| crystal | space group | functional | lowest plasmon [eV] |
|---|---|---|---|
| AlScZr$_{2}$ | P4/mmm | ML-r²SCAN | 15.3 |
| BaPbSi | P6$_{3}$/mmc | ML-r²SCAN | 10.8 |
| Au$_{11}$InRh$_{3}$Sb$_{7}$Sr | P2$_{1}$/m | ML-r2SCAN+rVV10 | 12.6 |
| AgLaRuSi$_{2}$ | P1 | ML-r²SCAN | 14.6 |
| Ti2LaGa | Pmmn | ML-r²SCAN | 13.3 |
| ordered Hf$_{4}$Al$_{0.5}$In$_{0.5}$CuO$_{2}$ | I-43m | ML-r²SCAN | 15.4 |
| C$_{2}$Cr$_{4}$GaN | P-6m2 | ML-r²SCAN | 12.8 |
| Cu$_{3}$Ge$_{4}$NiSn$_{2}$ | P-4m2 | ML-r²SCAN | 15.8 |
| CaCr$_{12}$Fe$_{3}$Ru | I4/mmm | ML-r²SCAN | 12.4 |
| Ag$_{2}$Au$_{3}$Ba$_{2}$Ca$_{3}$Si | P2 | ML-r²SCAN | 9.3 |
| TiZn2Al10 | Cmcm | ML-r²SCAN | 15.6 |
| HfV2CrPd4Au3 | R-3m | ML-r²SCAN | 11.2 |